## Y4Ge3 (I-43d)
ML-DFT-HSE06 results
heat of formation: -0.99 eV atom⁻¹

## Ca5Sn2As6 (Pbam, No. 55), carriers: electrons
ML-HSE06 with spin-orbit coupling where it matters, over all directions results
average electron effective mass: 0.193 m0

## InSnSbS (R3m, No. 160)
ML-r²SCAN+rVV10 results
shear modulus μ: 14.8 GPa

## Sr2Mg3S5 (I4/mmm, No. 139)
ML-DFT-r2SCAN results
hole effective mass: 1.04 m0

## film of Ga(010) on 4H-type SiC(10−10)
ML-r²SCAN+rVV10 with HSE06 band edges results
Schottky barrier to the conduction band: 1.64 eV

## Ta2NbSe2Te4 (Cm, No. 8)
ML-DFT-HSE06 results
estimated Eg: 0.00 eV

## Si2NiH4PdC2O7 (C2/c, No. 15), (110) surface plane
ML-r²SCAN+U results
IP: 6.22 eV

## ZnGeF6 (Fm-3m), (100) surface
ML-DFT-r2SCAN results
IP: 10.09 eV

## LiMgAlH6 (P321)
ML-DFT-r2SCAN results
hole effective mass: 1.37 m0

## TiSn2O2 (I4/mmm, No. 139), (001) surface plane
ML-r²SCAN+rVV10 results
workfunction: 4.44 eV

## a-HfSiO4 with a BeGa overlayer
ML-DFT-r2SCAN results
remark: a learned potential made the glass
ideal work of separation with unrelaxed surfaces: 1.23 J m-2

## BiAsTeSeS (R3m, No. 160)
ML-DFT-r2SCAN results
bulk modulus K: 24.8 GPa

## CdInPTe (R3m)
ML-HSE06 with spin-orbit coupling where it matters, averaged at 300 K, over all directions results
HSE06 mean hole effective mass mh*: 0.38 m0

## ScPb2O4 (P2_1/m, No. 11), (001) surface plane
an ML model of the study of adsorption in HSE06+D4 (starting from r²SCAN's structures) results
energy of adsorption of H2O from the D4-corrected HSE06 hybrid functional: -0.68 eV

## La3Zn4Ga4 (Immm), (100) surface
ML-DFT-r2SCAN results
surface energy γ: 1.23 J m-2

## aluminium titanate (C2/c, No. 15)
ML-DFT-r2SCAN results
hole effective mass: 2.27 m0